Estimates from a network trained on simulations for real and hypothetical materials (not simulated directly).

With ML-HSE06 hybrid DFT, we obtain for the SrCe$_3$Mn$_2$P$_6$O$_{24}$ (110) surface [Pcca, #54] (from the bulk band edges) an ionization potential of 7.30 eV. Calculations on the PbCo$_2$(AsO$_4$)$_2$ (01$\bar{1}$5) surface [R$\bar{3}$, #148] (from the bulk band edges) with ML-r2SCAN+U yield an ionization potential of 7.22 eV. Calculations on the CdZn$_4$Te$_4$Se (010) surface [Imm2, #44] (from the bulk band edges) with ML-HSE06 hybrid DFT yield an ionization potential of 5.68 eV. With ML-HSE06 hybrid DFT, we obtain for the ZnS (100) surface [Fm$\bar{3}$m, #225] (from the bulk band edges) an ionization potential of 5.77 eV.